Surrogate-model predictions

We ran ML-estimated HSE06 on the Be_Hf-Mg_Hf pair in polar orthorhombic HfO2 and found that its stabilization energy of the pair in Be_Hf(-2) + Mg_Hf(-2) → Be_Hf–Mg_Hf(-4) is -0.4 eV.